Zn3BeS4 [I-42m, no. 121], phosphorus on the sulfur site (P(S)), under the most favorable growth conditions for the defect / ML-r²SCAN with HSE06 band edges (remark: further charges may be stable) / midgap formation energy 0.58 eV
Sc2O3 [C2/m], N on O's site, in the growth that favours it most / ML-r²SCAN with HSE06 band edges (remark: further charges may be stable) / midgap formation energy 1.36 eV